Approximate values from a learned model for real and hypothetical materials (not simulated directly).

## Y2ScTi (Imm2)
ML-r²SCAN results
shear-wave speed c_s: 2.64 km/s

## B2C3S3Y4 (C2/c)
ML-r²SCAN results
shear-wave speed c_s: 3.86 km/s

## Nb3Al3N (Fd-3m)
ML-r²SCAN results
shear-wave speed c_s: 4.44 km/s

## Ba2P2S8Sr (C2/m)
ML-r²SCAN results
shear-wave speed c_s: 2.02 km/s

## CuGa3V4 (R-3m)
ML-r²SCAN results
shear-wave speed c_s: 3.05 km/s

## AlCu5GaZn (P-1)
ML-r²SCAN results
shear-wave speed c_s: 2.45 km/s

## InZr3 (P63/mmc)
ML-r²SCAN results
shear-wave speed c_s: 2.53 km/s

## HfPTi2 (Cmcm)
ML-r²SCAN results
shear-wave speed c_s: 3.32 km/s

## ScV4Fe9Pb3W2 (R-3m)
ML-r²SCAN results
shear-wave speed c_s: 2.26 km/s

## BiCd3SnTe5 (P4/nmm)
ML-r2SCAN+rVV10 results
shear-wave speed c_s: 1.57 km/s

## PScSe (P4/nmm)
ML-r²SCAN results
shear-wave speed c_s: 3.30 km/s

## Sc6Te8SO2 (P2/m)
ML-r2SCAN+rVV10 results
shear-wave speed c_s: 1.92 km/s